Estimates, from a fitted model

Columns: ML-estimated ionization potential [eV]; ML-estimated bulk modulus [GPa]; ML-estimated atomic volume [Å³]
CaSe$_{3}$Si (space group Pnma, No. 62): 6.29 36.7 25.8
Zn$_{1.04}$Sn$_{0.96}$N$_{2}$: 5.88 135 13.40
Ge$_{2}$S$_{5}$Zn: 6.93 25.4 23.1
HgH2: 6.48 14.6 15.07
Cl$_{3}$KSr: 8.09 22.8 30.9
AsCsNa$_{2}$: 2.12 19.7 30.2
Li$_{0.07}$Cu$_{1.93}$SnS$_{3}$: 5.52 67 20.2
Ba$_{2}$Ca$_{2}$Pb$_{2}$Ti: 2.73 30.2 35.1
In$_{4}$Si$_{3}$: 4.69 59 24.2
InO$_{2}$Zn: 6.33 124 13.72
Zr3Ti3N8: 4.93 234 10.60
MnP$_{2}$Si: 5.76 83 18.42
Cl$_{12}$Dy$_{2}$Sr$_{3}$: 8.40 34.8 26.2
BaCuHS: 4.13 48.7 19.33
CsCuFS: 3.75 22.0 24.4
TcH$_{6}$C$_{2}$N$_{2}$Cl$_{4}$: 6.61 12.1 14.10
I$_{12}$In$_{2}$Zn$_{3}$: 6.79 13.3 40.0
Al$_{3}$H$_{15}$C$_{4}$N$_{6}$Cl$_{13}$: 7.93 9.6 16.16
CH5Ir2GeBr3: 6.13 21.0 16.58
CeLi$_{2}$Sb$_{2}$: 4.01 42.6 25.1
GeHg$_{2}$S$_{4}$: 6.90 42.4 23.2
CH$_{6}$SEuF$_{3}$: 5.25 26.9 10.71
SiC2S2N2O4: 8.01 12.8 18.05
Cl$_{2}$Ge (space group P2$_{1}$/c, No. 14): 7.16 17.3 26.3